Estimated by a model fitted to DFT

According to ML-r2SCAN+rVV10, bcc K(100)/hexagonal YB₂(101̄1) has a work of separation of 0.68 J/m².
At the ML-r2SCAN+rVV10 level, I-42d ZnSiAs2(110) on P-43m Cu3VSe4(110) shows a work of separation of 0.8 J/m².
At the ML-r2SCAN+rVV10 level, cubic SrMg(111)/hexagonal perovskite Ba₅Ta₄O₁₅(0001) (remark: this method failed a lab check: work of separation) shows a work of separation of 1.74 J/m².
According to ML-r2SCAN+rVV10, α-MoGe₂(001)/zircon-type CaCrO₄(100) (remark: this method failed a lab check: work of separation) has a work of separation of 1.52 J/m².
According to ML-r2SCAN+rVV10, tetragonal V₃B₂(110)/rhombohedral NaLuS₂(101̄4) (remark: this method failed a lab check: work of separation) has a work of separation of 1.74 J/m².
At the ML-r2SCAN+rVV10 level, an Ag(111) coating on SrSnO₃(001) (orthorhombic perovskite structure) (remark: this method failed a lab check: a work of adhesion's change between two substrates) shows a work of separation of 1.05 J/m².
According to ML-r2SCAN+rVV10, tetragonal Nb₃Si₂(110)/fcc Pd(111) has a work of separation of 5.03 J/m².
According to ML-r2SCAN+rVV10, Nb(110) on NbB(010) (CrB structure) (remark: this method has passed no lab check, and failed one on pairs that react) has a work of separation of 4.44 J/m².
At the ML-r2SCAN+rVV10 level, cubic HfW₂(100)/tetragonal ZrAl₃(001) shows a work of separation of 4.15 J/m².
According to ML-r2SCAN+rVV10, P63/mcm Y5Ge3(0001) on Pmmn Cu3Al(001) has a work of separation of 2.48 J/m².
According to ML-r2SCAN+rVV10, cubic YIr₂(100)/orthorhombic Ru₂Si(010) has a work of separation of 3.9 J/m².
According to ML-r2SCAN+rVV10, Pm-3m BaMoO3(110) on F-43m CdS(110) (remark: this method failed a lab check: work of separation) has a work of separation of 1.33 J/m².
According to ML-r2SCAN+rVV10, P63mc BeO(11-20) on F-43m ZnTe(110) has a work of separation of 0.22 J/m².
At the ML-r2SCAN+rVV10 level, C49 ZrSi₂(021)/FeB-type ZrGe(010) shows a work of separation of 2.49 J/m².
According to ML-r2SCAN+rVV10, 6H SiC(0001)B on P-3m1 CaO2H2(0001) has a work of separation of 1.14 J/m².
At the ML-r2SCAN+rVV10 level, P6/mmm LaGa2(0001) on Pm-3m TmAu(111) shows a work of separation of 2.43 J/m².
At the ML-r2SCAN+rVV10 level, P6/mmm ThIr5(11-21) on I4/mmm In(101) shows a work of separation of 2.98 J/m².
At the ML-r2SCAN+rVV10 level, monoclinic AlNbO₄(110)/monoclinic Zn₂V₂O₇(021) shows a work of separation of 1.17 J/m².
At the ML-r2SCAN+rVV10 level, hexagonal YCu₅(0001)/hexagonal CdSe(0001)A (remark: this method failed a lab check: work of separation) shows a work of separation of 1.59 J/m².
At the ML-r2SCAN+rVV10 level, cubic LaS(100)/cubic CsAu(100) (remark: this method failed a lab check: work of separation) shows a work of separation of 0.65 J/m².
At the ML-r2SCAN+rVV10 level, hexagonal GaS(0001)/tetragonal ZnF₂(100) shows a work of separation of 0.31 J/m².
According to ML-r2SCAN+rVV10, C15 LuIr₂(100)/rhombohedral KLaO₂(101̄4) (remark: this method failed a lab check: work of separation) has a work of separation of 1.51 J/m².
According to ML-r2SCAN+rVV10, β′-NbRu(101)/hexagonal Ru₇B₃(101̄0) has a work of separation of 5.25 J/m².
At the ML-r2SCAN+rVV10 level, tetragonal Ba₂HfS₄(001)/cubic BAs(100) shows a work of separation of 0.91 J/m².